Estimates, from a fitted model

For each compound: ML-estimated formation enthalpy [eV/atom]; ML-estimated bulk modulus [gigapascals]; ML-estimated melting temperature [kelvin]; ML-estimated thermal conductivity [W/(m K)]
LuZnCl₅ -2.07, 19.0, 760, 1.22
HfAl₀.₂₂Zn₂.₇₈ (No. 221) -0.31, 108, 1400, 23.8
K₆Nd₃Fe₃Sb₂O₁₅ -2.29, 103, 1600, 2.11
LaAl₀.₂₃Ni₄.₇₇ -0.28, 138, 1600, 27.6
Li₄TiO₅ (No. 87) -2.52, 90, 1500, 3.93
IrO (No. 187) -0.44, 291, 1800, 54
Ta₂₃TiFeSi₇ -0.37, 218, 2500, 7.9
Ga₂Er₃ -0.61, 66, 1500, 3.30
Si₂Pd (No. 205) -0.30, 142, 1200, 26.1
SrIn (Pm-3m) -0.51, 28.8, 1100, 21.4
Ag₃NdS₃ -0.94, 60, 1300, 0.52
Sr₃Mn₂W₃O₁₄ -2.64, 102, 1600, 1.84
K₆BaO₄ -1.58, 34.9, 1100, 1.45
Ba₂Cd₄Te₉P₁₀ -0.47, 31.6, 1000, 1.02
NaInH₂CO₅ -1.62, 52, 1000, 1.81
Cs₃Na₆GaNi₂H₁₆ -0.27, 18.6, 700, 1.22
BeO2 -1.84, 156, 1200, 23.1
Ta3As5 -0.54, 156, 2000, 7.5
Eu2Ge2O7 -2.72, 123, 1800, 4.37
Mn7FeGeB4O19 -2.23, 145, 1500, 3.91
BaCo(GeO3)2 -2.16, 89, 1600, 2.30
CuH₈SO₈ -1.15, 31.3, 530, 2.05
Lu₃O₅ -3.88, 158, 2800, 11.9
HgAs2 0.02, 34.8, 740, 2.20
Tl₄Pb₃.₂₈₄N₁₃.₁₃₆ 0.43, 33.0, 670, 2.12
Pd₀.₀₃Mn₀.₉₇O₂.₁₆H₀.₃₂ -1.75, 104, 1300, 4.38
BeP₂ -0.44, 85, 1600, 37.9
Ti₄AlS₈ -1.52, 87, 1600, 1.57
CsBa3I4O3 (P31c) -2.24, 21.8, 1100, 0.80
Zn4S -0.27, 58, 850, 9.0
Cs₂CdF₄ -2.77, 35.2, 990, 1.24
La₃CuF₁₁ -3.88, 71, 1400, 1.72